Neural-network predictions for real and hypothetical materials (not simulated directly)

1. InAlAs<sub>2</sub>(001)–Ru<sub>2</sub>Si interface: ML-r2SCAN meta-GGA γ<sub>int</sub> 1.11 J/m^2
2. interface of SrZr<sub>0.75</sub>Sn<sub>0.25</sub>O<sub>3</sub> with KNbO<sub>3</sub>, (001) orientation, at the in-plane lattice constant of LaGa<sub>0.25</sub>Sc<sub>0.75</sub>O<sub>3</sub>: an ML model of a dielectric-dependent hybrid + SOC (remark: this method failed a lab check) CBO (KNbO<sub>3</sub> − SrZr<sub>0.75</sub>Sn<sub>0.25</sub>O<sub>3</sub>) -2.90 eV
3. Hg0.1875Mg0.8125Se/In0.5Al0.3125Ga0.1875As on InP(110): ML-HSE06 + SOC (remark: this method failed a lab check) CBO (In<sub>0.5</sub>Al<sub>0.3125</sub>Ga<sub>0.1875</sub>As − Hg<sub>0.1875</sub>Mg<sub>0.8125</sub>Se) -0.15 eV
4. K<sub>2</sub>Cu<sub>2</sub>TiS<sub>4</sub> (No. 132), As<sub>S</sub>: an ML model of the study of a defect (r²SCAN+rVV10, against HSE06's band edges, with one trapped carrier's self-interaction removed) (remark: further charges may be stable) energy of formation of the defect with the Fermi energy at the gap centre, in the growth limit that favours it 1.19 eV
5. BN(110) (F-43m)/Lu<sub>2</sub>WO<sub>6</sub>(100) (P2/c): ML-r²SCAN+rVV10 with HSE06 band edges VBO (BN − Lu<sub>2</sub>WO<sub>6</sub>) 1.64 eV
6. Ir<sub>16</sub>S<sub>7</sub> (No. 217), vacancy-mediated S self-diffusion, path: the easiest: ML-r²SCAN on a learned potential's paths migration energy 2.35 eV
7. In<sub>2</sub>HgZr (No. 43): ML-r²SCAN, quasi-harmonic to first order α<sub>V</sub>/3 at room temperature (r2SCAN) 16.0 ppm/°C
8. interface of ZnSe with Al<sub>0.875</sub>Ga<sub>0.125</sub>As, (110) orientation, at the in-plane lattice constant of GaAs: ML-HSE06 + SOC (remark: this method failed a lab check) VBO (ZnSe − Al<sub>0.875</sub>Ga<sub>0.125</sub>As) -0.58 eV
9. Ca<sub>3</sub>Mg<sub>6</sub>Rh<sub>2</sub>Au<sub>7</sub> (No. 166): ML-r2SCAN meta-GGA predicted energy gap 0.00 eV
10. HgBe<sub>3</sub>Se<sub>4</sub> (No. 31): ML-HSE06 hybrid DFT predicted energy gap 2.79 eV
11. Te<sub>0.43</sub>Se<sub>0.33</sub>Ge<sub>0.24</sub> glass: ML-r²SCAN+D3 (remark: a learned potential made the glass) predicted gap without tail states 1.18 eV
12. Ba5As3F (I4/mcm), F migration by the interstitial mechanism, charge: -1, path: the easiest: ML-r²SCAN+rVV10 on a learned potential's paths migration energy 0.61 eV
13. ZrTe<sub>3</sub>(001) (P2<sub>1</sub>/m)/SrZrN<sub>2</sub>(10-14) (R-3m) interface: ML-r²SCAN+rVV10 (remark: this method failed a lab check) work of separation W<sub>sep</sub> 0.65 J/m^2
14. NdTe(100) (Fm-3m) deposited on YN(100) (Fm-3m): ML-r²SCAN+rVV10 with HSE06 band edges (remark: this method failed a lab check; 4f levels left out) Schottky barrier height for electrons -0.31 eV
15. (001) NiHf<sub>3</sub>S<sub>6</sub> surface (No. 11): ML-r2SCAN meta-GGA γ<sub>surf</sub> 0.48 J/m^2
16. interface of GaAs with In<sub>0.5625</sub>Al<sub>0.0625</sub>Ga<sub>0.375</sub>As, (110) orientation, at the in-plane lattice constant of GaAs<sub>0.1875</sub>P<sub>0.8125</sub>: ML-HSE06 + SOC (remark: this method failed a lab check) CBO (In<sub>0.5625</sub>Al<sub>0.0625</sub>Ga<sub>0.375</sub>As − GaAs) -0.51 eV
17. tin sesquiselenide (Sn<sub>2</sub>Se<sub>3</sub>) (No. 62), vacancy-mediated Se self-diffusion, ion charge: -2, path: the easiest: ML-r²SCAN+rVV10 on a learned potential's paths migration energy 0.74 eV
18. Na<sub>2</sub>MgMoO<sub>4</sub> (No. 31): ML-r²SCAN+U m<sub>h</sub> 6.5 m0
19. Tl3Al13S21 (Cm): ML-HSE06+D3 enthalpy of formation -1.15 eV atom⁻¹
20. R-3m RbLaS2(10-14) on Pcca BiGaO3(100), fit 3: ML-r²SCAN+rVV10 with HSE06 band edges VBO (RbLaS<sub>2</sub> − BiGaO<sub>3</sub>) 0.65 eV
21. interface of LaInO<sub>3</sub> with SrHfO<sub>3</sub>, (001) orientation, at the in-plane lattice constant of YScO<sub>3</sub>: an ML model of a dielectric-dependent hybrid + SOC (remark: this method failed a lab check) CBO (SrHfO<sub>3</sub> − LaInO<sub>3</sub>) 0.65 eV
22. RaSr<sub>3</sub>Ti<sub>4</sub>O<sub>12</sub> (No. 29), Si<sub>Sr</sub>, in the growth that favours it most: ML-r²SCAN with HSE06 band edges (remark: further charges may be stable) midgap formation energy -0.03 eV
23. (10-15) CaGaSi surface (No. 187): ML-r2SCAN meta-GGA γ<sub>surf</sub> 0.82 J/m^2
24. GaAs(111)A (F-43m)/Cu<sub>3</sub>NbSe<sub>4</sub>(100) (P-43m) interface: ML-r²SCAN+rVV10 (remark: this method failed a lab check) work of separation W<sub>sep</sub> 0.93 J/m^2
25. (101) Ca<sub>5</sub>ScGe<sub>3</sub> surface (No. 66): ML-r2SCAN meta-GGA vacuum work function 2.93 eV
26. NdMnAl (Imma), (013) surface: ML-r2SCAN meta-GGA vacuum work function 3.34 eV
27. amorphous In45Bi32Zn23 oxide: ML-r²SCAN+rVV10 (remark: a learned potential made the glass) density ρ 7.31 g/cm³
28. Sr<sub>7</sub>Cr<sub>6</sub>Sn<sub>2</sub>Pt<sub>2</sub> (No. 115): ML-r2SCAN meta-GGA electrical resistivity at 300 K 100 micro-ohm cm
29. Cd(0001)/LaPO<sub>4</sub>(010) interface: ML-r²SCAN+rVV10 (remark: this method failed a lab check) work of separation W<sub>sep</sub> 0.40 J/m^2
30. LiC(101) (Immm)/CuGaS<sub>2</sub>(110) (I-42d) interface: ML-r²SCAN+rVV10 (remark: this method failed a lab check) work of separation W<sub>sep</sub> 0.69 J/m^2
31. MgBeTe2 (P-4m2): ML-r²SCAN+rVV10 m<sub>h</sub> 0.61 m0
32. Hg<sub>2</sub>GeSe<sub>4</sub>(001) (I-4)/Ta<sub>3</sub>N<sub>5</sub>(001) (Cmcm): ML-r²SCAN+rVV10 with HSE06 band edges VBO (Hg<sub>2</sub>GeSe<sub>4</sub> − Ta<sub>3</sub>N<sub>5</sub>) -0.34 eV